Surrogate-model predictions

ML-HSE06 run on bulk 2H-WS2, nearest-neighbor pair of interstitial F and a Be atom occupying a W site finished: binding energy evaluated at the valence band's top = 0.7 eV
surrogate HSE06 run on silicon, O_Si-Na_i complex finished: binding energy (positive if they attract) (O_Si(0) + Na_i(+1) → O_Si–Na_i(+1)) = 0.9 eV
ML-HSE06 run on monoclinic HfO2 [P21/c], complex of a Cu interstitial and an O atom at an interstitial site (remark: shallow levels aren't counted) finished: +2/0 charge-state transition energy above the VBM = 1.87 eV
ML-estimated HSE06 run on m-ZrO2, nearest-neighbor pair of an O atom at an interstitial site and Ag in place of one Zr atom finished: charge-conserving binding energy for Ag_Zr(-1) + O_i(+1) → Ag_Zr–O_i(0) = 1.35 eV
ML-predicted HSE06 run on α-quartz SiO2, Zn on Si's site next to Zr on Si's site (remark: shallow levels aren't counted) finished: ε(+1/0) above the valence band maximum = 0.12 eV
estimated HSE06 run on α-Al2O3, Ba replacing an Al atom next to Hf on the Al site finished: binding energy for Ba_Al(0) + Hf_Al(+1) → Ba_Al–Hf_Al(+1) = 0.58 eV
ML-HSE06 run on rutile TiO2, extra Cu atom between lattice sites paired with the Ga_O substitutional defect at nearest-neighbour distance (remark: shallow levels aren't counted) finished: +4/+2 thermodynamic level (from VBM) = 2.25 eV
estimated r2SCAN run on SiC [P63mc], vacancy-mediated S diffusion, 4H, on Si's site, paired with a vacancy of Si, charge +2 finished: migration enthalpy = 6.06 eV
ML-estimated HSE06 run on zinc-blende GaAs, first-neighbour pair formed by the Sb_Ga substitutional defect and H at an interstitial site finished: fixed-charge binding energy for Sb_Ga(+2) + H_i(+1) → Sb_Ga–H_i(+3) = -0.64 eV
ML-predicted r2SCAN run on Cu2O [Pn-3m], Hf atom at an interstitial site in the +2 charge state, cuprite finished: activation energy for migration = 0.73 eV
ML-HSE06 run on wurtzite GaN [P63mc], Cu_i defect directly beside N at an interstitial site finished: fixed-charge binding energy for Cu_i(+1) + N_i(0) → Cu_i–N_i(+1) = 0.84 eV
ML-predicted HSE06 run on wurtzite AlN [P63mc], O_N-Cl_i pair finished: reaction energy gain for O_N(+1) + Cl_i(0) → O_N–Cl_i(+1) = 0.6 eV
ML-predicted r2SCAN run on crystalline InGaZnO4, with Ga and Zn ordered in rows, diffusing W interstitials with charge +1 finished: energy barrier for diffusion (excluding formation) = 1.01 eV
ML-estimated HSE06 run on zircon-type ZrSiO4, vanadium interstitial defect paired with a vacant Si site finished: binding energy E_b for Va_Si^- + vanadium_i^2+ -> (Va_Si-vanadium_i)^+ (positive = bound) = 5.31 eV
ML-HSE06 run on C-type Y2O3, one Zn atom in place of a host Y atom adjacent to substitutional K on the Y site (remark: shallow levels aren't counted) finished: 0/-1 charge-state transition energy above the VBM = 1.08 eV
surrogate HSE06 run on wurtzite BeO, Li occupying one Be site as a nearest neighbour of substitutional Zr on the Be site finished: binding energy (positive if they attract) (between neutral defects) = 6.38 eV
surrogate HSE06 run on CuAu-type InGaAs2, B_Ga-Li_In complex, an ordered alloy finished: binding energy with the Fermi level at the valence band's top = 0.05 eV
estimated HSE06 run on rutile SnO2, Se_O-Mn_i complex finished: binding energy, neutral complex from neutral partners = 0.22 eV
surrogate HSE06 run on zinc-blende InP [F-43m], complex of substitutional lutetium on the indium sublattice and substitutional silicon on the indium sublattice finished: binding energy (positive if they attract) (Fermi level at mid-gap) = 0.04 eV
ML-r2SCAN run on La2O3 [P-3m1], Br migration by the interstitial mechanism, hexagonal, charge +1 finished: rate-limiting migration barrier = 1.12 eV
surrogate HSE06 run on diamond-cubic Ge [Fd-3m], As_Ge-Cu_i complex (remark: shallow levels aren't counted) finished: ε(+2/0) measured down from the conduction band edge = 0.2 eV
estimated HSE06 run on bulk 2H-MoS2, Br occupying one S site in the first coordination shell of an interstitial Na atom finished: binding energy, neutral complex from neutral partners = -0.44 eV
ML-HSE06 run on bulk 2H-WSe2, complex of boron in place of one tungsten atom and a vacancy on the selenium site (remark: shallow levels aren't counted) finished: transition level above valence band (0/-2) = 0.68 eV
estimated HSE06 run on cubic Sc2O3, nearest-neighbor pair of interstitial carbon and lanthanum on the scandium site (remark: shallow levels aren't counted) finished: +2/+1 level below the conduction band minimum = 2.86 eV
ML-r2SCAN run on ZnO [P63mc], diffusing Bi interstitials, q = +3, wurtzite finished: migration barrier = 1.12 eV
ML-HSE06 run on C [Fd-3m], nearest-neighbor pair of interstitial Cr and substitutional P on the C sublattice finished: binding energy (positive if they attract) (P_C(+1) + Cr_i(0) → P_C–Cr_i(+1)) = 1.01 eV
ML-predicted HSE06 run on cubic CeO2, Ba on Ce's site next to P on O's site (remark: shallow levels aren't counted) finished: thermodynamic +1/-1 level above the valence band = 2.26 eV
ML-estimated r2SCAN run on ZnSe [F-43m], vacancy-mediated Ti_Zn (V_Zn partner) with charge 0, zinc-blende finished: hopping barrier for long-range diffusion = 1.52 eV